Approximate values from a learned model for known or invented materials.

At the ML-r2SCAN+rVV10 level, the Ta3SiTe6 homobilayer (remark: this method failed a lab check) shows an interlayer separation energy of 0.362 J m-2.
According to ML-r2SCAN+rVV10, the ZnAl2Se4 homobilayer (remark: this method failed a lab check) has an interlayer separation energy of 0.323 J m-2.
At the ML-r2SCAN+rVV10 level, the SbFeTe4 homobilayer (remark: this method failed a lab check) shows an interlayer separation energy of 0.375 J m-2.
At the ML-r2SCAN+rVV10 level, the AcI3 homobilayer (remark: this method failed a lab check) shows an interlayer separation energy of 0.207 J m-2.
At the ML-r2SCAN+rVV10 level, the PdAsSe homobilayer (remark: this method failed a lab check) shows an interlayer separation energy of 0.461 J m-2.
According to ML-r2SCAN+rVV10, the MgMoTeO6 homobilayer (remark: this method failed a lab check) has an interlayer separation energy of 0.513 J m-2.
According to ML-r2SCAN+rVV10, the AgCN2H3 homobilayer (remark: this method failed a lab check) has an interlayer separation energy of 0.357 J m-2.
According to ML-r2SCAN+rVV10, bilayer NaSnPO3F(OH) (remark: this method failed a lab check) has an interlayer separation energy of 0.565 J m-2.
According to ML-r2SCAN+rVV10, the SiSeS homobilayer (remark: this method failed a lab check) has an interlayer separation energy of 0.228 J m-2.
At the ML-r2SCAN+rVV10 level, the ReSeS homobilayer (remark: this method failed a lab check) shows an interlayer separation energy of 0.333 J m-2.
According to ML-r2SCAN+rVV10, the TaSe2Br2 homobilayer (remark: this method failed a lab check) has an interlayer separation energy of 0.231 J m-2.
At the ML-r2SCAN+rVV10 level, bilayer NbIS5 (remark: this method failed a lab check) shows an interlayer separation energy of 0.253 J m-2.
According to ML-r2SCAN+rVV10, bilayer YTe2Se (remark: this method failed a lab check) has an interlayer separation energy of 0.387 J m-2.
At the ML-r2SCAN+rVV10 level, the CdCl2 homobilayer (remark: this method failed a lab check) shows an interlayer separation energy of 0.181 J m-2.
At the ML-r2SCAN+rVV10 level, the PtTe2O8 homobilayer (remark: this method failed a lab check) shows an interlayer separation energy of 0.489 J m-2.
At the ML-r2SCAN+rVV10 level, bilayer Ca2MgO2Br2 (remark: this method failed a lab check) shows an interlayer separation energy of 0.293 J m-2.